# Machine-learning estimates for possibly hypothetical materials (not first-principles results)

ML-r2SCAN+rVV10 predicts that NpBaCs2Se4 (space group P21) has a m_h of 2.13 m0.

ML-DFT (r2SCAN) gives V7CrMg32O40 (space group P2/m) a m_h of 24.0 m0.